Rough figures, taken from calculations and perturbed at random

Task: estimate the approximate HSE06 result for the Cu_Zn substitutional defect adjacent to the V_O defect in B4 ZnO.
Answer: binding energy for Cu_Zn(0) + v_O(+1) → Cu_Zn–v_O(+1) 0.78 eV

Q: What does approximate HSE06 give for Si occupying one Y site and the Zr-on-Y substitution side by side in bixbyite Y2O3 (remark: some electrons of Si_Y(-2) may be the host's own)?
A: The complex binding energy with E_F at the conduction band's bottom is 0.2 eV.

Task: estimate the approximate HSE06 result for the nearest-neighbour configuration of Mg at a site normally held by Si and P at a site normally held by Si in 4H-SiC.
Answer: complex binding energy for total charge +1 0.6 eV

Task: estimate the approximate HSE06 result for the first-neighbour pair formed by a vacant Al site and the Zr_Al substitutional defect in wurtzite AlN (remark: v_Al can rearrange into a lower defect).
Answer: binding energy (attraction positive) for Zr_Al(+1) + v_Al(-2) → Zr_Al–v_Al(-1) 1.82 eV

Q: What does approximate HSE06 give for a nearest-neighbor pair of a H_i interstitial and a V_S vacancy in 2H-WS2 in P63/mmc?
A: The binding energy for all-neutral constituents is 1.71 eV.

Task: estimate the approximate HSE06 result for a complex of the Be_B substitutional defect and Be substituting for B at nearest-neighbour separation in bulk hexagonal BN.
Answer: fixed-charge binding energy for Be_B(-1) + Be_B(-1) → Be_B–Be_B(-2) -1.06 eV

Task: estimate the approximate HSE06 result for the Zn-on-Al substitution as a nearest neighbour of an extra H atom between lattice sites in alpha-Al2O3 in R-3c.
Answer: binding energy of the complex formed via Zn_Al(-1) + H_i(-1) → Zn_Al–H_i(-2) -0.27 eV

Task: estimate the approximate HSE06 result for Sn on Si's site next to interstitial Fe in diamond cubic Si in Fd-3m.
Answer: binding energy when E_F lies at mid-gap 0.37 eV